crystal, symmetry, system, functional, remark, result
triclinic Rb₅AcNb₂Sn₆O₂₁, "P1̄, No. 2", -, ML-HSE06, -, ΔE_f -2.0 eV per atom
orthorhombic dibarium silicate (Ba₂SiO₄), "Pnma, No. 62", "phosphorus incorporated on the silicon sublattice (P_Si), under the most favorable growth conditions for the defect", ML-r²SCAN with HSE06 band edges, further charges may be stable, defect formation enthalpy with the Fermi energy at midgap -0.9 eV